Estimates, from a fitted model

# ML-estimated band gap [eV]; ML-estimated average atomic volume [Å³]; ML-estimated highest optical mode frequency [cm⁻¹]
Y2Cu2OsO10 (yttrium copper osmium oxide) | 1.01 12.04 801
H3 Ho3 O12 Te2 | 4.26 11.32 1690
P63mc Al0.84Ga0.16N | 5.44 10.59 798
orthorhombic CsYbZnTe3 (cesium ytterbium zinc telluride) (Cmcm, No. 63) | 1.47 35.5 190
KLaW2Se6 (potassium lanthanum tungsten selenide) | 0.80 25.5 289
CuEr2AsS7 | 1.82 20.8 421
Tb2IrO5 (terbium iridium oxide) | 0.55 13.06 713
Al0.53Cd0.47Sb0.45Te0.55 | 1.81 30.8 321
Pb0.97Sr0.03Se (lead strontium selenide) | 0.27 28.9 44.0
tetragonal Pr0.02Ce0.98LiCl4 (praseodymium cerium lithium chloride) (I4_1/a, No. 88) | 4.26 24.3 297
Ba4 Li1 Se18 Tb9 | 2.02 27.3 242
In6PbS8 (indium lead sulfide) | 1.64 23.1 313
Lu0.25Pr0.75BO3 | 5.83 11.89 1285
CsNbSe1.7Mo0.3O7 | 3.48 16.74 966
orthorhombic SnHfSe3 (tin hafnium selenide) (Pnma, No. 62) | 0.99 26.1 221
Pna21 Li0.8Ag0.2BiS2 | 1.07 22.2 347
Ba0.6Sr0.4TaNO2 | 2.08 13.76 799
NbBiTe4 (niobium bismuth telluride) | 0.16 29.8 220
RbPrTe2 (rubidium praseodymium telluride) | 2.23 39.1 138
Al0.93Ga0.07N (aluminum gallium nitride) | 5.80 10.53 784
SrAs3 (strontium arsenide) | 0.73 25.1 262
monoclinic ZnAl3O8 (zinc aluminum oxide) (C2/m, No. 12) | 6.07 9.62 912
Te0.94FeSe0.06 | 0.54 21.4 251
Fe2Ge0.98Si0.02O4 | 2.33 10.71 781